Surrogate-model predictions

[ML-estimated r²SCAN+rVV10] Cmcm Hf3AlN(010) on Fm-3m RbCl(110) (remark: this method failed a lab check: work of separation): work of separation = 0.8 J/m²